# Values estimated by a neural network (not calculations)

[ML-r2SCAN+rVV10] two-layer LiAlAs2S6 slab (remark: this method failed a lab check): work of separation = 0.243 J/m²
[ML-r2SCAN] Be2Cd2GeTe5 (space group Pc): electronic permittivity by r2SCAN = 8.9
[ML-LDA] (10-1)-oriented SmMoGa4 surface (space group Cm, no. 8): surface energy = 1.42 J/m²
[ML-r2SCAN with HSE06 band edges] Mg2SiO4 (space group Imma), Li on Mg's site, in the growth that favours it most (remark: further charges may be stable): formation energy with Fermi level in mid gap = -0.19 eV
[ML-r2SCAN+rVV10] Hf3Si (space group P4_2/n, no. 86): shear modulus = 73 GPa
[ML-r2SCAN] Hf2Pt3Zn (space group P-3m1), (11-20) surface: work function = 4.22 eV
[ML-r2SCAN] RaYbF5 (space group C2/c), (11-2) surface: ionization potential = 6.62 eV
[ML-r2SCAN+rVV10 with HSE06 band edges] vanadium (110)/quartz-structured germanium dioxide (0001) interface: electron barrier = 0.80 eV
[ML-r2SCAN] Ca4Nb2O9 (space group P-3c1, no. 165), paired Ca-on-Nb and Nb-on-Ca antisites, charge: 0: energy to exchange two nearby atoms = 2.28 eV
[ML-r2SCAN] YIr2 on InP(001): interface energy = 0.11 J/m²
[ML-r2SCAN+U] MgNi4O8 (space group R-3m, no. 166) (remark: without LO-TO splitting): highest zone-center phonon frequency = 656 cm⁻¹
[ML-r2SCAN, quasi-harmonic to first order] Ti2CuSb3 (space group P-4m2, no. 115): mean linear thermal expansion at 300 K by r2SCAN = 13.0 10⁻⁶/K